SnAl2O5 (space group Cmcm) by ML-DFT (r2SCAN) => F_vib(200 K) 75 meV/atom